Surrogate-model predictions

anatase (TiO2), K_Ti-H_i complex; ML-predicted HSE06; binding energy of the +2 complex 0.23 eV
zinc-blende AlAs, Ti_Al-Ni_i pair; estimated HSE06; binding energy with pair and constituents neutral 0.29 eV